Estimates, from a fitted model

# ML-estimated melting temperature T_m [K]; ML-estimated thermal conductivity [W/(m K)]
LiZn$_{2}$Br$_{3}$ 618 1.21
InH$_{3}$ 346 4.84
NdB 1708 17.9
FCl 176 1.77
Mg$_{5}$Tl$_{2}$ 725 29.8
ordered Sr$_{0.5}$Ca$_{0.5}$H$_{2}$ 1199 3.94
Sr9Er2Ag2 922 3.44
Ta3Si 2625 12.5